Please note that all values here are machine-learned estimates of the indicated method's results, not actual calculations or measurements. Some random noise has been added.

Within estimated HSE06, the E_bind (energy released on pairing) for neutral pair from neutral constituents for a Ni–Ba defect pair (Ni_{i}–Ba_{B}) in cubic BAs (F-43m) comes to 2.6 eV.
With estimated HSE06, the binding energy (positive if they attract) (between neutral defects) for a vacancy of In next to interstitial Pt in CuAu-I ordered InGaAs2 (P-4m2, an ordered alloy) is about 2.9 eV.
The estimated HSE06 data give the binding energy of the complex (neutral pair from neutral constituents, positive means attraction) for interstitial Ta next to interstitial Ti in zinc-blende ZnSe (F-43m) as 2.11 eV.
For a platinum atom occupying a cerium lattice site next to an arsenic atom occupying an oxygen lattice site in fluorite cerium dioxide, the pair binding energy for neutral pair from neutral constituents (energy cost of separating the pair) at the estimated HSE06 level of theory is 4.3 eV.
Estimated HSE06 | interstitial Co next to interstitial Hf in Cu2O (Pn-3m) | binding energy (positive if they attract) (between neutral defects) | 1.3 eV
In this work, the binding energy E_b for neutral defects (positive means attraction) for a substitutional Mg impurity at the Si site complexed with a substitutional F impurity at the O site in hafnon (hafnium silicate) at the estimated HSE06 level is 6.9 eV.
The short answer is that the estimated HSE06 binding energy (positive if they attract) (between neutral defects) for the P–Cl complex (P_O–Clᵢ) in cubic scandium oxide (Ia-3) is about 1.5 eV.
This section concerns Al on Ga's site next to Cd on In's site in InGaZnO4 (P2/m, an ordered alloy), whose binding energy of the complex (positive if bound) for neutral defects in estimated HSE06 is 0.4 eV.
We report the estimated HSE06 pairing energy for neutral defects (positive = bound) for As on O's site next to interstitial Zr in alpha-SnO (P4/nmm) as 0.8 eV.
Q: What is the estimated HSE06 pair binding energy for neutral pair from neutral constituents (> 0 is attractive) for Ag on Ce's site next to Sb on O's site in ceria (CeO2) (Fm-3m)? A: about 4.2 eV.
The table lists the estimated HSE06 E_bind (neutral pair from neutral constituents, > 0 is attractive) for Sb on B's site next to Si on As's site in cubic BAs (F-43m) as 2.7 eV.
The estimated HSE06 result for the E_bind (positive if bound) for neutral pair from neutral constituents of O-site C adjacent to O-site S in anatase (TiO2) is 1.1 eV.
For the binding energy of the complex for neutral defects (positive if bound) for the Bi_As–Sb_As pair in cubic boron arsenide, the estimated HSE06 value is 0.2 eV.
Evaluating the binding energy E_b (neutral pair from neutral constituents, energy released on pairing) for lithium at an interstitial site next to carbon at an interstitial site in zinc-blende AlAs (F4̄3m, cubic) with estimated HSE06 gives 1.6 eV.
Using estimated HSE06, we find that the binding energy (positive if they attract) (between neutral defects) for a Nb_{La}-P_{O} pair in hexagonal La₂O₃ is 3.6 eV.
The value we adopt for the estimated HSE06 binding energy (positive if they attract) (between neutral defects) of Pt on N's site next to interstitial Cl in Si2N2O (Cmc21) is 2.22 eV.
For the E_bind (neutral defects, energy cost of separating the pair) of a Sb_{Si}-Cl_{C} pair in 3C-silicon carbide (F-43m), estimated HSE06 yields 0.75 eV.
We consider the Mo(Zn)–Te(O) center in B4 ZnO, for which the estimated HSE06 pairing energy (neutral pair from neutral constituents, energy released on pairing) is -0.3 eV.
